Surrogate-model predictions

ML-predicted r²SCAN+rVV10 gives Pnnm Bi2O2S(021) grown on R3m InSe(0001) a work of separation of 0.26 J/m².
ML-predicted r²SCAN+rVV10 predicts that P-62m Pd2Si(11-21) grown on P63/mmc MoS2(0001) (remark: this method failed a lab check: work of separation) has a work of separation of 0.67 J/m².
ML-predicted r²SCAN+rVV10 gives R-3m Sb(0001) grown on I4/mcm Ir3Si(110) a work of separation of 2.8 J/m².
ML-predicted r²SCAN+rVV10 gives Fdd2 Y3Ge5(010) grown on R-3m MgB9N(01-15) (remark: this method failed a lab check: work of separation) a work of separation of 2.84 J/m².
ML-predicted r²SCAN+rVV10 gives Cmcm Fe3Al2Si4(010) grown on F-43m AlAs(110) (remark: this method failed a lab check: work of separation) a work of separation of 1.91 J/m².
ML-predicted r²SCAN+rVV10 gives P-4m2 HgCdTe2(001) [zincblende (100)] grown on Fm-3m CaF2(110) a work of separation of 0.23 J/m².
ML-predicted r²SCAN+rVV10 predicts that Pm-3m YAg(110) on P63/mmc Co(0001) has a work of separation of 3.12 J/m².
ML-predicted r²SCAN+rVV10 predicts that Pmmm KAuO2(011) grown on R-3m CuRhO2(10-14) has a work of separation of 1.13 J/m².
ML-predicted r²SCAN+rVV10 predicts that Cmcm Sr3Sn2O7(100) grown on P42/nmc HfO2(001) has a work of separation of 0.93 J/m².
ML-predicted r²SCAN+rVV10 predicts that Fm-3m LaBi(100) grown on Pm-3m BaSnO3(100) (remark: this method failed a lab check: work of separation) has a work of separation of 1.47 J/m².
ML-predicted r²SCAN+rVV10 predicts that P63/mmc Re(0001) grown on Cmc21 Si2N2O(100) (remark: this method failed a lab check: work of separation) has a work of separation of 3.03 J/m².
ML-predicted r²SCAN+rVV10 gives Amm2 BaTiO3(010) grown on P-1 Ca2V2O7(001) a work of separation of 1.05 J/m².
ML-predicted r²SCAN+rVV10 gives I4/mmm Sr4As2O(001) grown on Fd-3m Co3O4(100) a work of separation of 2.63 J/m².
ML-predicted r²SCAN+rVV10 gives I4/mmm In(110) on Fm-3m ThGe(100) a work of separation of 1.35 J/m².
ML-predicted r²SCAN+rVV10 predicts that Pm-3m VTc(111) grown on Fm-3m GeTe(111) (remark: this method failed a lab check: work of separation) has a work of separation of 3.33 J/m².
ML-predicted r²SCAN+rVV10 gives Fm-3m ZrC(100) grown on Pnma IrSi(101) a work of separation of 2.91 J/m².
ML-predicted r²SCAN+rVV10 gives Pm-3m BaMoO3(110) grown on P31c Si3N4(10-10) (remark: this method failed a lab check: work of separation) a work of separation of 2.41 J/m².
ML-predicted r²SCAN+rVV10 predicts that Cmcm YGe(001) on P-62m CaP(10-10) (remark: this method failed a lab check: work of separation) has a work of separation of 1.29 J/m².
ML-predicted r²SCAN+rVV10 predicts that Fm-3m NbC(100) grown on Ccce AuSn4(010) has a work of separation of 1.21 J/m².
ML-predicted r²SCAN+rVV10 predicts that R32 Ni3S2(10-11) grown on Cmcm SrSn(111) has a work of separation of 1.22 J/m².
ML-predicted r²SCAN+rVV10 predicts that Pm-3m FeNi3(100) grown on I41/amd YSi2(001) has a work of separation of 4.14 J/m².
ML-predicted r²SCAN+rVV10 gives a K(110)/ZrN(001) stack (remark: this method has passed no lab check, and failed one on pairs that react) a work of separation of 0.54 J/m².
ML-predicted r²SCAN+rVV10 predicts that Fm-3m Co(100) grown on Pnma NaMgF3(101) (remark: this method failed a lab check: work of separation) has a work of separation of 0.5 J/m².
ML-predicted r²SCAN+rVV10 gives an Ir(001)/SrMoO4(001) stack (remark: this method failed a lab check: a work of adhesion's change between two substrates) a work of separation of 0.94 J/m².